LaSc5In4 (No. 123) by ML-r²SCAN -> unscreened plasma energy of free electrons 2.81 eV
Ba2Na3Co5F23 (No. 139) by ML-r²SCAN+U -> largest spin moment within a sphere 3.18 μB
Ag4Zr3 (No. 139) by ML-r²SCAN -> interband ε2 (1 eV) 29.9
TiCo2Ga on 3C-SiC(001) by ML-r²SCAN with HSE06 band edges (remark: this method failed a lab check) -> hole barrier 1.74 eV
Sc4PbCdS8 (R3m) by ML-r²SCAN+rVV10 -> minimum lattice thermal conductivity 0.670 W/(m K)
CsBaSbSe3 (No. 14) by ML-r²SCAN+rVV10 shifted to the HSE06 gap -> birefringence at 589 nm 0.29
La3Ti4FeBiC6 (P31m) by ML-r²SCAN -> daylight through a 10 nm film 30.4 %
BaYGe4N7 (P63mc) by ML-r²SCAN -> vibrational free energy (200 K) 62.9 meV/atom
NiBO3 (No. 15), at 300 K by ML-r²SCAN+U -> lattice thermal conductivity in 100 nm grains 12.1 W/(m K)
CaGe2O5 (Cmce) by ML-r²SCAN -> predicted least direct gap 3.25 eV
Y3Co2Mn3 (No. 63) by ML-r²SCAN -> vibrational free energy (298 K) -30 meV/atom
FrNaSiS3 (No. 2) by ML-r²SCAN+SOC -> r2SCAN gap with the coupling 3.42 eV
NaFe2UO6 (No. 146) by ML-r²SCAN shifted to the HSE06 gap -> onset of direct absorption at 10 per μm 2.77 eV
CeMg2Sc4Pd5 (No. 46) by ML-r²SCAN -> width of hyperbolic range 0.000 eV
Mg3ScN3 (No. 123) by ML-r²SCAN -> electron polaron mass 0.41 m_e
La6Y3Ga23Pd4 (No. 11) by ML-r²SCAN -> lowest plasma frequency 1.68 eV
NdTiNbO6 (No. 121) by ML-r²SCANh (remark: 4f levels left out) -> predicted least direct gap 4.57 eV
KNaGa2O(AsO4)2 (No. 62) by ML-r²SCAN shifted to the HSE06 gap -> predicted onset above band gap 0.583 eV
La3Pd3Ga (C2/m) by ML-r²SCAN -> absorption of a small sphere in water (700 to 1350 nm) 5.64 μm²/μm³
CsRbAu4 (No. 162) by ML-r²SCAN -> Debye temperature 129 K
LiInFe4O8 (No. 216) by ML-r²SCAN -> mean phonon frequency 356 cm-1
NbMoB4 (No. 55) by ML-r²SCAN -> net magnetic moment 0.000 μB per atom
CsHBrCl (No. 46) by ML-r²SCAN+rVV10 -> isochoric specific heat at 298 K 0.334 J/(g K)
Ba2ZnUS6 (No. 14) by ML-r²SCAN+SOC -> valence spin splitting coefficient α 0.0000 eV Å